Values estimated by a neural network for possibly hypothetical materials (not simulated directly)

Pd4SiAs5Se2 (P21), (001) surface | an ML model of the study of adsorption in HSE06+D4 (starting from r²SCAN's structures) | ΔE_ads of S (HSE06-D4): 0.03 eV
Ta₂Co₃P(101̄1) slab (P6₃/mmc) | ML-r²SCAN | oxygen adsorption energy calculated with the r²SCAN functional: -2.34 eV
Rh3Ge2 (Cmcm), (001) surface | ML-r²SCAN | oxygen adsorption energy calculated with the r²SCAN functional: 0.67 eV
BiYTe₃(112̄0) slab (R3m) | an ML model of the study of adsorption in HSE06 (starting from r²SCAN's structures) | ΔE_ads(CO) at the HSE06 level: -0.57 eV
Sc₅Mn₅Ni₃P₁₀Pd₂(010) slab (Pmm2) | an ML model of the study of adsorption in HSE06+D4 (starting from r²SCAN's structures) | ΔE_ads of H (HSE06-D4): -0.52 eV
Th₃Mo₂(221) slab (P4/mbm) | ML-r²SCAN | fluorine adsorption energy calculated with the r²SCAN functional: -2.84 eV
La3Ni2Pt7 (R-3m), (01-12) surface | an ML model of the study of adsorption in HSE06+D4 (starting from r²SCAN's structures) | CO adsorption energy (HSE06+D4): -2.51 eV
Ag2HgSnS4 (I-42m), (001) surface | an ML model of the study of adsorption in HSE06 (starting from r²SCAN+rVV10's structures) | ΔE_ads(CO) at the HSE06 level: -0.15 eV
CaRh6Ge4 (P-6m2), (11-22) surface | an ML model of the study of adsorption in HSE06+D4 (starting from r²SCAN+rVV10's structures) | ΔE_ads of C (HSE06-D4): 1.94 eV
MgIr₂(311) slab (Fd3̄m) | ML-BEEF-vdW, on RPBE's structures | adsorption energy ΔE_ads of CO calculated with the BEEF-vdW functional: -2.19 eV
Sc4P2SeS (I-4m2), (001) surface | an ML model of the study of adsorption in HSE06+D4 (starting from r²SCAN's structures) | ΔE_ads of H (HSE06-D4): 0.60 eV
Yb2SnNbO6 (C2/m), (001) surface | ML-RPBE | DFT-RPBE adsorption energy E_ads of N: 1.16 eV
Al₈Se₃Cl₈O₁₃(021) slab (Cmcm) | ML-RPBE | OOH adsorption energy (RPBE): 4.16 eV
La₄C₂F₅(230) slab (Pmn2₁) | ML-BEEF-vdW, on RPBE's structures | N adsorption energy (BEEF-vdW): -1.27 eV
Ag₄Al₃(001) slab (I4/mmm) | ML-r²SCAN | sulfur adsorption energy calculated with the r²SCAN functional: -0.86 eV
RhGa2 (P21/c), (001) surface | ML-r²SCAN | carbon adsorption energy calculated with the r²SCAN functional: 3.49 eV